Output of a DFT surrogate for real and hypothetical materials (not first-principles results).

* Nb6MoPd (P-6m2): ML-r2SCAN reflectivity (633 nm) 68 %
* CaTc3N4 (R-3m): ML-r2SCAN magnetic moment 0.00 Bohr magnetons per atom
* ZnPdF6(01-12) (R-3): ML-r2SCAN ESS − EV (filled surface states) 0.32 eV
* Ta2AlFeSe4O4 (Pc): ML-r2SCAN+U Young's modulus 64 GPa
* Ce3MgAlS7 (P63), neutral aluminum vacancy defect, Al-rich chemical potentials: ML-r2SCAN defect formation energy (no ionic relaxation) 7 eV
* chalcopyrite magnesium germanium phosphide, antimony atom occupying a germanium lattice site, Δμ at the growth limit of lowest defect ΔHf: ML-r2SCAN with HSE06 band edges (remark: further charges may be stable) E_form at the VBM (q = -1) 3.6 eV
* NbFeGa (F-43m), neutral gallium vacancy defect, Ga-rich chemical potentials: ML-r2SCAN defect formation energy (no ionic relaxation) 4.0 eV
* LaUSb (P4/nmm): ML-r2SCAN+rVV10 stiffness coefficient c12 51 GPa
* SrVO3Cl (Pnma): ML-r2SCAN and r2SCAN+rVV10 birefringence 0.20
* cubic PbTiO3(100)/Li3TaO4(010) heterostructure: ML-r2SCAN+rVV10 with HSE06 band edges CBO (film − the substrate) -2.3 eV
* MgAl3(PO4)3 (Imma): ML-HSE06 birefringence 0.02
* AgPtBi4 (P4/mmm): ML-r2SCAN+rVV10 interband contribution to ε2 at 2 eV 25